Rough figures, taken from calculations and perturbed at random

theta-Al2O3, nearest-neighbour configuration of a single Al vacancy and one F atom in place of a host O atom by approximate HSE06 → ε(+1/0) referenced to the valence band edge 1.07 eV
monoclinic HfO2 (P21/c), nearest-neighbor pair of a Ta_Hf substitution and N in place of one O atom by approximate HSE06 → thermodynamic charge transition level (0/-1) from the valence band 5.25 eV
zinc-blende GaAs, nearest-neighbour pair of O on the As sublattice and a single Cu atom replacing Ga by approximate HSE06 → thermodynamic charge transition level (0/-1) from the valence band 0.45 eV
wurtzite GaN, Li in place of one Ga atom beside C at a Ga site by approximate HSE06 → transition level above valence band (+1/0) 0.35 eV
baddeleyite (ZrO2), Ta on the Zr sublattice with the C_O substitutional defect as its nearest neighbour by approximate HSE06 → +5/-1 level relative to the VBM 2.23 eV
β-Ga2O3 (C2/m), In substituting for Ga paired with an O_i interstitial by approximate HSE06 → E(0/-2) − E_VBM 2.78 eV